Predictions of a model fitted to DFT for known or invented materials (not calculations).

compound; space group; system; functional; remark; result
Ge3BeCrS7; P6_3; -; ML-r²SCAN and HSE06; -; low-frequency dielectric constant 9.7
amorphous W73Ge27 oxynitride with 63% N; -; -; ML-r²SCAN with HSE06's shift; "a learned potential made the glass; this method failed a lab check"; predicted Tauc band gap 2.82 eV
TaTiSe4; Pm; -; ML-r²SCAN+rVV10; -; formation energy -1.10 eV atom⁻¹
BaSO4(100)/Ir(111) interface; -; -; ML-r²SCAN+rVV10 with HSE06 band edges; -; electron injection barrier 3.94 eV
ScHf4C5; I4/m; -; ML-DFT-r2SCAN; -; shear modulus G 168 GPa
fcc Ti; -; dilute-limit Zn incorporation; ML-DFT-r2SCAN; -; solution energy relative to the elemental solute -0.36 eV
melt-quenched amorphous Si0.79Nb0.17Y0.04O1.076N0.659; -; -; ML-r²SCAN with HSE06's shift; "a learned potential made the glass; this method failed a lab check"; predicted Tauc band gap 3.56 eV
Si0.75Ge0.21875Sn0.03125/Si0.75Ge0.125Sn0.125 heterostructure, coherently strained to (001)-oriented Si; -; -; ML-HSE06 + SOC; this method failed a lab check; VBO (Si0.75Ge0.21875Sn0.03125 relative to Si0.75Ge0.125Sn0.125) -0.26 eV